# Properties predicted by machine learning for materials that may not exist

Task: estimate the ML-r2SCAN+rVV10 with HSE06 band edges result for R-3m TlErS2(0001) on Cmcm DyCl3(001) (remark: 4f levels left out).
Answer: valence band offset (TlErS$_{2}$ relative to DyCl$_{3}$) 4.5 eV

Task: estimate the ML-r2SCAN with HSE06 band edges result for K on Ra's site in Ra6TiO8 [Fm-3m] (in the growth that favours it most) (remark: further charges may be stable).
Answer: defect formation enthalpy with the Fermi energy at midgap -0.6 eV

Task: estimate the ML-r2SCAN+rVV10 result for a BeHgS$_{2}$(201) slab [Pbam].
Answer: specific surface energy 0.5 J m-2

Task: estimate the ML-r²SCAN result for Zr4CoP [P4/mcc] (remark: without LO-TO splitting).
Answer: highest optical phonon frequency at Γ 293 1/cm